Surrogate-model predictions

According to ML-estimated r2SCAN+rVV10, TiRe(111) on top of Ni3Ge(111) has an interfacial work of separation of 4.22 J/m^2.